Machine-learning estimates, not calculations

Crystal & Symmetry & Case & Functional & Remark & Result \\
\hline
LiTaO3 & R3c & Lu migration by the interstitial mechanism, rhombohedral, charge +1 & surrogate DFT-r2SCAN & - & migration barrier 1.62 eV \\
cubic GaP & - & Li–C complex (Li_i–C_P) & ML-DFT-HSE06 & - & binding energy (positive if they attract) (C_P(-1) + Li_i(+1) → C_P–Li_i(0)) 0.48 eV \\
monoclinic HfO2 & P21/c & interstitial Be next to interstitial F & surrogate DFT-HSE06 & - & binding energy (positive if they attract) (between neutral defects) 3.32 eV \\
rutile SnO2 & P42/mnm, no. 136 & interstitial Cd diffusion, doubly positive & ML-estimated DFT-r2SCAN & - & migration barrier 0.18 eV \\
wurtzite AlN & - & Cl–Si complex (Cl_i–Si_Al) & estimated DFT-HSE06 & - & binding energy (positive if they attract) (Si_Al(+1) + Cl_i(-1) → Si_Al–Cl_i(0)) 0.84 eV \\
SiC & P63mc & Cl migration by the vacancy mechanism, 4H, on Si's site, paired with a vacancy of Si, charge +1 & ML-estimated DFT-r2SCAN & - & migration barrier 5.47 eV \\
rock-salt MgO & - & Co–Na complex (Co_i–Na_Mg) & estimated DFT-HSE06 & - & binding energy (positive if they attract) (Na_Mg(-1) + Co_i(-1) → Na_Mg–Co_i(-2)) -0.11 eV \\
diamond (C) & - & Te–Mg complex (Te_C–Mg_C) & ML-estimated DFT-HSE06 & - & binding energy (positive if they attract) (Mg_C(-2) + Te_C(+2) → Mg_C–Te_C(0)) 5.47 eV \\
anatase (TiO2) & - & Mo–In complex (Mo_Ti–In_Ti) & estimated DFT-HSE06 & - & binding energy (positive if they attract) (between neutral defects) 2.69 eV \\
cubic Sc2O3 & - & In–In complex (In_Sc–In_Sc) & surrogate DFT-HSE06 & - & binding energy (positive if they attract) (In_Sc(-2) + In_Sc(0) → In_Sc–In_Sc(-2)) 0.11 eV \\
alpha-quartz SiO2 & - & Sc–C complex (Sc_Si–C_O) & ML-estimated DFT-HSE06 & - & binding energy (positive if they attract) (C_O(+2) + Sc_Si(-1) → C_O–Sc_Si(+1)) 3.95 eV \\
diamond-cubic Si & Fd-3m, no. 227 & diffusion of Si-site W via Si vacancies, doubly positive & surrogate DFT-r2SCAN & - & migration barrier 1.94 eV \\
diamond-cubic Ge & Fd-3m, no. 227 & Fe–C complex (Fe_i–C_i) & ML-predicted DFT-HSE06 & - & binding energy (positive if they attract) (Fermi level at the conduction band's bottom) 1.19 eV \\
zinc-blende InP & F-43m, no. 216 & interstitial H diffusion, singly negative & ML-predicted DFT-r2SCAN & - & migration barrier 1.08 eV \\
HfZrO4 & Pc & Ba on Hf's site next to Ga on Zr's site, an ordered alloy & surrogate DFT-HSE06 & - & binding energy (positive if they attract) (Ba_Hf(-2) + Ga_Zr(-1) → Ba_Hf–Ga_Zr(-3)) 0.24 eV \\
zinc-blende CdTe & F-43m, no. 216 & H–Al complex (H_i–Al_Cd) & ML-predicted DFT-HSE06 & shallow levels aren't counted & transition level above valence band (+2/0) 0.85 eV \\
θ-Al2O3 & C2/m & Cu on Al's site next to interstitial H & estimated DFT-HSE06 & - & binding energy (positive if they attract) (Fermi level at the valence band's top) 0.16 eV \\
beta-Ga2O3 & C2/m, no. 12 & Cl–Ge complex (Cl_i–Ge_Ga) & ML-DFT-HSE06 & shallow levels aren't counted & transition level below conduction band (+2/+1) 1.85 eV \\
wurtzite ZnO & P63mc, no. 186 & N–P complex (N_i–P_Zn) & estimated DFT-HSE06 & - & binding energy (positive if they attract) (P_Zn(+1) + N_i(-1) → P_Zn–N_i(0)) 1.83 eV \\
zinc-blende BAs & F-43m, no. 216 & diffusion of B-site Ni via B vacancies, doubly negative & ML-DFT-HSE06 & - & migration barrier 3.57 eV \\
cubic Y2O3 & - & H–Ta complex (H_i–Ta_Y) & ML-DFT-HSE06 & shallow levels aren't counted & transition level above valence band (+1/0) 4.81 eV \\
monoclinic ZrO2 & - & Te–Hf complex (Te_O–Hf_Zr) & ML-DFT-HSE06 & - & binding energy (positive if they attract) (Hf_Zr(0) + Te_O(+4) → Hf_Zr–Te_O(+4)) 0.16 eV \\
monoclinic InGaZnO4 & P2/m, no. 10 & W–P complex (W_Zn–P_In), long-range-ordered alloy & estimated DFT-HSE06 & - & binding energy (positive if they attract) (P_In(0) + W_Zn(+2) → P_In–W_Zn(+2)) 0.36 eV \\
sinoite (Si2N2O) & - & C–Ag complex (C_O–Ag_Si) & ML-DFT-HSE06 & shallow levels aren't counted & transition level above valence band (-1/-2) 3.43 eV \\
fluorite-type CaF2 & Fm-3m, no. 225 & diffusion of Ca-site Y via Ca vacancies, singly negative & ML-DFT-r2SCAN & - & migration barrier 2.82 eV \\
beta-Si3N4 & P63/m & La on Si's site next to Ta on Si's site & estimated DFT-HSE06 & shallow levels aren't counted & transition level above valence band (+2/+1) 0.2 eV \\
h-BN & P63/mmc, no. 194 & Mn–O complex (Mn_i–O_N) & estimated DFT-HSE06 & shallow levels aren't counted & transition level above valence band (0/-1) 5.36 eV \\
bixbyite In2O3 & Ia-3, no. 206 & Cu–Mo complex (Cu_i–Mo_In) & ML-predicted DFT-HSE06 & - & binding energy (positive if they attract) (Mo_In(+1) + Cu_i(+1) + e⁻ → Mo_In–Cu_i(+1)) 0.12 eV \\
2H-WSe2 & - & H–Ti complex (H_i–Ti_W) & ML-estimated DFT-HSE06 & - & binding energy (positive if they attract) (between neutral defects) 1.65 eV \\
CuAu-I ordered In0.5Ga0.5As & P-4m2, no. 115 & vacancy–Sr complex (V_As–Sr_In), long-range-ordered alloy & surrogate DFT-HSE06 & - & binding energy (positive if they attract) (Fermi level at the conduction band's bottom) 0.78 eV \\
wurtzite GaN & P63mc, no. 186 & Cu–vacancy complex (Cu_i–V_Ga) & estimated DFT-HSE06 & - & binding energy (positive if they attract) (v_Ga(-3) + Cu_i(+1) → v_Ga–Cu_i(-2)) 3.99 eV \\
rhombohedral YOF & R-3m, no. 166 & interstitial Ru diffusion, net charge +4 & ML-predicted DFT-r2SCAN & - & migration barrier 2.66 eV \\